Estimated by a model fitted to DFT

When La on Hf's site next to interstitial N in HfZrO4 in Pc (an ordered alloy) is calculated with ML-estimated hybrid DFT (HSE06) (remark: shallow levels aren't counted), the trap level Et − Ev (0/2-) is 2.73 eV. When an iron substitutional on germanium complexed with a nitrogen substitutional on oxygen in argutite (GeO₂) is calculated with surrogate hybrid DFT (HSE06) (remark: shallow levels aren't counted), the acceptor ionization energy (0/-) is 1.6 eV. When a cadmium substitutional on aluminum complexed with the carbon interstitial in wurtzite AlN in P6₃mc, hexagonal is calculated with surrogate hybrid DFT (HSE06), the binding energy for Cd_Al[-] + Cᵢ[4+] -> (Cd_Al–Cᵢ)[3+] (positive means attraction) is 3.01 eV. We ran ML-predicted hybrid DFT (HSE06) on bismuth at a substitutional site complexed with the lithium interstitial in Ge-I and found that its binding energy for neutral pair from neutral constituents (positive means attraction) is 0.06 eV. When Ga on P's site next to Zr on In's site in zinc-blende InP in F-43m is calculated with ML-predicted hybrid DFT (HSE06), the binding energy for Ga_P[2-] + Zr_In[+] -> (Ga_P–Zr_In)[-] (positive means attraction) is 0.85 eV. We ran surrogate hybrid DFT (HSE06) on a hafnium substitutional on zinc complexed with a tin substitutional on zinc in zinc-blende ZnS in F4̄3m, cubic (remark: shallow levels aren't counted) and found that its trap level Et − Ev (4+/2+) is 0.97 eV. We ran estimated hybrid DFT (HSE06) on As on Si's site next to O on Si's site in diamond cubic Si in Fd-3m (remark: shallow levels aren't counted) and found that its acceptor ionization energy (0/-) is 1 eV. We ran surrogate hybrid DFT (HSE06) on oxygen at a substitutional site complexed with the chlorine interstitial in cubic C in Fd3̄m, cubic (remark: shallow levels aren't counted) and found that its donor ionization energy (+/0) is 3.12 eV. When Ga on As's site next to Mo on Ga's site in zinc-blende GaAs in F-43m is calculated with ML-predicted hybrid DFT (HSE06) (remark: shallow levels aren't counted), the acceptor ionization energy (0/-) is 0.81 eV. We ran ML-estimated hybrid DFT (HSE06) on a cadmium substitutional on gallium complexed with the oxygen interstitial in α-GaN and found that its binding energy for Fermi energy at the conduction band edge (positive means attraction) is -0.78 eV. We ran surrogate hybrid DFT (HSE06) on a carbon substitutional on oxygen complexed with an iron substitutional on aluminum in α-Al₂O₃ in R3̄c, rhombohedral (remark: shallow levels aren't counted) and found that its trap level Et − Ev (2-/3-) is 5.89 eV. We ran estimated hybrid DFT (HSE06) on a boron substitutional on aluminum complexed with a titanium substitutional on aluminum in rhombohedral LaAlO₃ and found that its binding energy for Fermi energy at the conduction band edge (positive means attraction) is 0.15 eV. We ran surrogate hybrid DFT (HSE06) on Cu on Zn's site next to interstitial N in wurtzite ZnO in P63mc (remark: shallow levels aren't counted) and found that its trap level Et − Ev (+/0) is 1.11 eV. When Hf on Ga's site next to Si on Sb's site in zinc-blende GaSb in F-43m is calculated with ML-estimated hybrid DFT (HSE06), the binding energy for Fermi energy at the conduction band edge (positive means attraction) is 0.37 eV. We ran ML-predicted hybrid DFT (HSE06) on a beryllium substitutional on silicon complexed with a fluorine substitutional on oxygen in α-quartz SiO₂ in P3₂21, trigonal (remark: shallow levels aren't counted) and found that its donor ionization energy (+/0) is 7.01 eV. When a tungsten substitutional on hafnium complexed with the hydrogen interstitial in o-HfO₂ in Pca2₁, orthorhombic is calculated with ML-hybrid DFT (HSE06) (remark: shallow levels aren't counted), the trap level Et − Ev (-/2-) is 4.88 eV.